Approximate values from a learned model for materials that may not exist (not simulated directly).

When a-(SiO2)0.827(Y2O3)0.117(MgO)0.056 is calculated with ML-HSE06 (remark: a learned potential made the glass), the estimated gap with tail states is 5.86 eV.
When the HfSe2 monolayer/NiSi2(111) interface is calculated with ML-r²SCAN+rVV10 with HSE06 band edges (remark: this method failed a lab check), the electron barrier is 0.28 eV.
We ran ML-r²SCAN with HSE06 band edges on a TiFe contact on AlN(10-10) (remark: this method failed a lab check) and found that its electron barrier is 2.44 eV.
When a ZrCu5 contact on Ga2AsSb(110) is calculated with ML-r²SCAN, the interface energy is 0.52 J/m².
We ran ML-r²SCAN and r²SCAN+rVV10 on PaLiNaCl6 (P-31c) and found that its electronic permittivity is 2.91.
When a-(La2O3)0.274(ZrO2)0.446(HfO2)0.28 is calculated with ML-r²SCAN+rVV10 (remark: a learned potential made the glass), the density is 6.63 g/cm³.
We ran ML-r²SCAN with HSE06's shift on a-(ZrO2)0.663(SiO2)0.301(P2O5)0.036 (remark: a learned potential made the glass; this method failed a lab check) and found that its estimated Tauc gap is 5.39 eV.
We ran ML-r²SCAN+rVV10 on a-(ZnO)0.526(Ga2O3)0.173(Al2O3)0.109(GeO2)0.192 (remark: a learned potential made the glass) and found that its Young's modulus is 98 GPa.
We ran ML-r²SCAN with HSE06 band edges on a Hf3Si2 contact on 6H-SiC(000-1) (remark: this method failed a lab check) and found that its electron barrier is 0.85 eV.
When a PtSn contact on Ge(111) is calculated with ML-r²SCAN, the interface energy is 0.54 J/m².
We ran ML-r²SCAN on the (010) surface of C10H10V (P21/c) (from the bulk band edges) and found that its ionization energy is 4.23 eV.
We ran ML-r²SCAN+rVV10 on ZnSr2SiS5 (P21) (remark: without LO-TO splitting) and found that its highest zone-center phonon frequency is 575 cm-1.
When tetragonal GeO2(110) covered by cubic CsPbBr3(100) is calculated with ML-r²SCAN+rVV10 with HSE06 band edges, the valence offset (film less substrate) is 3.29 eV.
When the (110) facet of BaGeN (C2/m) is calculated with ML-r²SCAN, the adsorption energy of OH by r2SCAN is -1.40 eV.
When BiOF(001) covered by MgO2H2(0001) is calculated with ML-r²SCAN+rVV10 with HSE06 band edges, the valence offset (film less substrate) is 1.40 eV.
When an amorphous SiO2/HfO2 gate stack with 3.6×10¹⁴ cations/cm² in its NdO_x dipole layer is calculated with ML-r²SCAN (remark: a learned potential made the glass; this method failed a lab check; the HfO2 is largely crystalline), the threshold shift is -0.574 V.